Predictions of a model fitted to DFT for real and hypothetical materials:

At the ML-r2SCAN level, a neutral vacancy on the Zr sublattice (V_{Zr}) in Zr3Al2Ir (P4132, cubic) (μ_Zr at the Zr-rich limit) shows a formation energy of 2.64 eV.
At the ML-r2SCAN level, a neutral vacancy on the Sn sublattice (V_{Sn}) in CuSnTe2 (R-3m, rhombohedral) (μ_Sn at the Sn-rich limit) shows a formation energy of 0.58 eV.
At the ML-r2SCAN+U level, a neutral vacancy on the O sublattice (V_{O}) in KIr2N3O3 (Amm2, orthorhombic) (μ_O at the O-rich limit) shows a formation energy of 2.49 eV.
At the ML-r2SCAN level, a neutral vacancy on the O sublattice (V_{O}) in LiCu3Rh4O12 (Im-3, cubic) (μ_O at the O-rich limit) shows a formation energy of 2.48 eV.
At the ML-r2SCAN level, a neutral Bi vacancy in K2AgBi (Cmcm) (Bi-rich) shows a formation energy of 2.65 eV.
At the ML-r2SCAN level, a neutral vacancy on the N sublattice (V_{N}) in Mg3ScN3 (I4132, cubic) (μ_N at the N-rich limit) shows a formation energy of 3.77 eV.
According to ML-r2SCAN, a neutral vacancy on the S sublattice (V_{S}) in Nd3AsS3 (C2221, orthorhombic) (μ_S at the S-rich limit) has a formation energy of 4.15 eV.
According to ML-r2SCAN, a neutral Ta vacancy in TaSe4 (P4/mcc) (Ta-rich) has a formation energy of 3.65 eV.
At the ML-r2SCAN+rVV10 level, a neutral N vacancy in S8N (Pca21) (N-rich) shows a formation energy of 0.94 eV.
At the ML-r2SCAN level, a neutral O vacancy in RbNbO2F2 (Pnma) (O-rich) shows a formation energy of 5.29 eV.
At the ML-r2SCAN level, a neutral vacancy on the N sublattice (V_{N}) in Sn2PaN3 (C2/m, monoclinic) (μ_N at the N-rich limit) shows a formation energy of 2.02 eV.
At the ML-HSE06 level, a neutral vacancy on the Se sublattice (V_{Se}) in Sc2PbSiSe4 (P-3m1, trigonal) (μ_Se at the Se-rich limit) shows a formation energy of 3.06 eV.
At the ML-r2SCAN level, a neutral vacancy on the Pt sublattice (V_{Pt}) in platinum(II) oxide (PtO) (P42/mmc, tetragonal) (μ_Pt at the Pt-rich limit) shows a formation energy of 0.78 eV.
At the ML-r2SCAN+rVV10 level, a neutral vacancy on the Co sublattice (V_{Co}) in Y5Co2Bi (I4/mcm, tetragonal) (μ_Co at the Co-rich limit) shows a formation energy of 0.70 eV.
At the ML-r2SCAN level, a neutral vacancy on the Ge sublattice (V_{Ge}) in Nd2GeO5 (C2/c, monoclinic) (μ_Ge at the Ge-rich limit) shows a formation energy of 9.12 eV.
According to ML-r2SCAN, a neutral vacancy on the Se sublattice (V_{Se}) in silver gallium selenide (AgGaSe2) (I-42d, tetragonal) (μ_Se at the Se-rich limit) has a formation energy of 2.44 eV.
According to ML-r2SCAN, a neutral vacancy on the O sublattice (V_{O}) in Na2IrO4 (C2/m, monoclinic) (μ_O at the O-rich limit) has a formation energy of 1.47 eV.
According to ML-r2SCAN+rVV10, a neutral vacancy on the S sublattice (V_{S}) in CsNaSiS3 (P-1, triclinic) (μ_S at the S-rich limit) has a formation energy of 2.72 eV.
According to ML-r2SCAN+rVV10, a neutral Cs vacancy in CsCu3TiS4 (P21/m) (Cs-rich) has a formation energy of 3.41 eV.
According to ML-r2SCAN, a neutral vacancy on the Ca sublattice (V_{Ca}) in LiCa8La7MgRh7 (P4/nmm, tetragonal) (μ_Ca at the Ca-rich limit) has a formation energy of 1.11 eV.
According to ML-r2SCAN+rVV10, a neutral vacancy on the Cu sublattice (V_{Cu}) in Cu2Th3S7 (P31, trigonal) (μ_Cu at the Cu-rich limit) has a formation energy of 0.89 eV.
At the ML-r2SCAN level, a neutral vacancy on the Si sublattice (V_{Si}) in Hf2SiRh (Fm-3m, cubic) (μ_Si at the Si-rich limit) shows a formation energy of 1.02 eV.
At the ML-r2SCAN level, a neutral vacancy on the In sublattice (V_{In}) in Zn9In6HgPb3 (Immm, orthorhombic) (μ_In at the In-rich limit) shows a formation energy of 0.34 eV.
At the ML-r2SCAN+rVV10 level, a neutral vacancy on the Se sublattice (V_{Se}) in Cu2ScSe (P-3m1, trigonal) (μ_Se at the Se-rich limit) shows a formation energy of 3.51 eV.